Predictions of a model fitted to DFT for materials that may not exist (not calculations)

ML-r2SCAN run on (110) MgIn2S4 surface (space group P4_122, no. 91), from the bulk band edges finished: VBM depth below vacuum = 6.4 eV
ML-r2SCAN+rVV10 on a learned potential's paths run on CaS (space group Fm-3m, no. 225), calcium diffusion via vacancies, ion charge: 2, path: the easiest finished: migration energy barrier = 1.9 eV
ML-r2SCAN+U run on La2RhInO6 (space group P2_1/c, no. 14), evaluated at temperature T = 300 K finished: κ_lat without phonon-isotope scattering = 5 W m-1 K-1
ML-r2SCAN run on crystalline NbRu on HfO2 (remark: a learned potential made the glass) finished: rigid work of separation = 3.2 J/m2
ML-HSE06 run on Ra2WO3F4 (space group Pnn2, no. 34) finished: optical dielectric constant = 2.9
ML-r2SCAN+rVV10 with HSE06 band edges run on Pnnm RuSb2(010) on I-4 Cu2ZnSnS4(100) finished: valence-band edge of RuSb2 above that of Cu2ZnSnS4 = 0.1 eV
ML-G0W0 with spin-orbit coupling run on Ba(OH)I (space group Pnma, no. 62) finished: predicted band gap = 6.3 eV
ML-r2SCAN+rVV10 run on interface between Os(0001) and Re-terminated ReB2(0001) (remark: this method failed a lab check) finished: separation work = 6.0 J/m2